Estimated by a model fitted to DFT

At the ML-estimated HSE06 level, substitutional W on the Hf sublattice beside substitutional Ag on the Hf sublattice in monoclinic HfO2 (remark: shallow levels aren't counted) shows a ε(0/-1) above the valence band maximum of 1.57 eV.
At the estimated HSE06 level, one Fe atom in place of a host Ga atom as a nearest neighbour of Na at a site normally held by Ga in α-GaN (remark: shallow levels aren't counted) shows a thermodynamic charge transition level (0/-1) from the valence band of 0.63 eV.